Compound, Space group, Case, Functional, Remark, Result
Ge3TeS2, P3m1, -, ML-HSE, -, estimated band gap 0.81 eV
"non-crystalline HfO2–P2O5 (85.7 mol% HfO2, 14.3 mol% P2O5)", -, -, ML-r²SCAN, a learned potential made the glass, static dielectric constant 13.2
SrO2(001) [I4/mmm]/YSb(100) [Fm-3m] interface, -, -, ML-r²SCAN+rVV10, this method failed a lab check, work of separation 1.36 J/m²
a-La65Fe7B28 (at.%), -, -, ML-r²SCAN, a learned potential made the glass, density 6.01 g/cm³
ordered Sc0.2In0.8N, F-43m, -, ML-r²SCAN, -, static dielectric constant 13.0
amorphous Si53Mg38B9 oxide, -, -, ML-r²SCAN with HSE06's shift, a learned potential made the glass; this method failed a lab check, estimated Tauc gap 6.20 eV
Pm-3n V3Sn(100) on I-42d CuGaSe2(101), -, -, ML-r²SCAN+rVV10 with HSE06 band edges, this method failed a lab check, electron barrier 0.52 eV
ZnF2(100) [P42/mnm]/CdZnTe2(100) [P-4m2] [zincblende (110)] junction, -, -, ML-r²SCAN+rVV10 with HSE06 band edges, -, valence offset (film less substrate) -4.26 eV
Na2PtH6, Fm-3m, Nd_Na, ML-HSE, further charges may be stable; 4f levels left out, transition level above valence band (+1/0) 4.28 eV
Sc2HfVCo4, R-3m, (0001)-oriented surface, ML-r²SCAN, -, work function 3.09 eV
C15H13KN2OS2, P-1, -, ML-HSE, -, estimated band gap 3.25 eV
Y2Rh3Pt, P63/mmc, (10-11)-oriented surface, ML-r²SCAN, -, work function 3.26 eV
non-crystalline Ga14Si16Se70 (at.%), -, -, an ML model of a learned potential, -, density 3.76 g/cm³
Mg3Mn2CoPd, Pm, -, ML-r²SCAN, -, estimated band gap 0.00 eV
(H3O)SbTe3O12, R3m, Cl_O, ML-r²SCAN with HSE06 band edges, further charges may be stable, transition level above valence band (+1/0) 2.81 eV
Cd2Si4C5, Cm, (100)-oriented surface, ML-r²SCAN, -, surface energy 1.40 J/m2
"junction between KTa0.25Nb0.75O3 and KNbO3, strained to K0.5Na0.5TaO3 (001)", -, -, an ML model of a dielectric-dependent hybrid with spin–orbit coupling, this method failed a lab check, electron barrier from the first layer into the second -0.09 eV
"junction between InAsSb (Sb fraction 0.125) and In0.125Al0.875P0.1875Sb0.8125, strained to GaSb (001)", -, -, ML-HSE06 with spin–orbit coupling, this method failed a lab check, electron barrier from the first layer into the second 1.25 eV
CaZnIn4, Cmcm, -, ML-r²SCAN, -, shear modulus 16.3 GPa
CuZnTaTe4, I222, P_Te, ML-r²SCAN with HSE06 band edges, further charges may be stable, transition level above valence band (+1/0) 0.04 eV
CsNiHfTe3, P21/m, -, ML-r²SCAN+rVV10, -, estimated band gap 0.00 eV
amorphous Ta54Y37Ti9 oxide, -, -, ML-r²SCAN with HSE06's shift, a learned potential made the glass; this method failed a lab check, estimated Tauc gap 4.63 eV
Zr6MnAu2, Cm, -, ML-r²SCAN, -, plasma frequency 2.05 eV
ZrTiSnO6, P42nm, -, ML-r²SCAN, -, formation energy -2.93 eV/atom